Surrogate-model predictions

ML-predicted HSE06 run on ZnTe (space group F-43m), Nb on Zn's site next to a vacancy of Te finished: complex binding energy, Nb_Zn(-1) + v_Te(0) → Nb_Zn–v_Te(-1) = 0.67 eV
estimated HSE06 run on hafnon (HfSiO4), P on Hf's site next to Y on Hf's site finished: neutral complex dissociation energy = 5.1 eV
surrogate HSE06 run on zinc-blende InP, C on the P sublattice and B on the In sublattice on neighbouring sites finished: binding energy of the complex formed via B_In(0) + C_P(-1) → B_In–C_P(-1) = -0.23 eV
ML-HSE06 run on tetragonal SrTiO3, Zr in place of one Sr atom beside Sn on the Ti site finished: stabilization energy of the pair in Sn_Ti(0) + Zr_Sr(+2) → Sn_Ti–Zr_Sr(+2) = -0.03 eV
estimated HSE06 run on zinc-blende GaAs (space group F-43m), B on Ga's site next to F on As's site finished: binding energy in the neutral charge state = 0.47 eV
ML-estimated HSE06 run on 3C-SiC (space group F-43m), Hf_C-V_C complex finished: binding energy of the complex formed via Hf_C(0) + v_C(+2) → Hf_C–v_C(+2) = 1.68 eV
ML-predicted HSE06 run on monoclinic ZrO2, Mg on Zr's site next to interstitial C finished: neutral complex dissociation energy = 5.09 eV
surrogate HSE06 run on baddeleyite-type HfO2, P at an O site paired with a W_Hf substitution finished: binding energy at E_F = the host's own trapped hole's level = -3.59 eV
ML-HSE06 run on wurtzite AlN (space group P63mc), nearest-neighbor pair of Br substituting for N and Be substituting for Al finished: binding energy of the neutral pair = 4.85 eV
ML-estimated HSE06 run on bulk hexagonal BN, Cl_N substitution paired with lithium on the boron site finished: binding energy (attraction positive) for Cl_N(+2) + Li_B(0) → Cl_N–Li_B(+2) = 3.02 eV
ML-estimated HSE06 run on β-Si3N4, Ge on Si's site next to interstitial K finished: binding energy in the neutral charge state = 0.98 eV
ML-HSE06 run on diamond cubic Si (space group Fd-3m), F interstitial next to a Mn interstitial finished: binding energy when E_F lies at mid-gap = 0.87 eV
ML-HSE06 run on zinc-blende AlAs (space group F-43m), Te_As substitutional defect as a nearest neighbour of a single F atom replacing As finished: binding energy (positive if they attract) (Fermi level at mid-gap) = 0.64 eV
surrogate HSE06 run on hexagonal La2O3 (space group P-3m1), one Hf atom in place of a host La atom adjacent to Te substituting for O finished: binding energy (positive if they attract) (Hf_La(+1) + Te_O(+4) → Hf_La–Te_O(+5)) = 0.63 eV
ML-predicted HSE06 run on α-Al2O3, single Fe atom replacing Al directly beside the N-on-O substitution finished: energy lowering upon pairing, Fe_Al(0) + N_O(-1) → Fe_Al–N_O(-1) = 0.48 eV
ML-HSE06 run on α-quartz SiO2, nearest-neighbor pair of an extra, interstitial Be atom and As substituting for O finished: binding energy of the +1 complex = 3.77 eV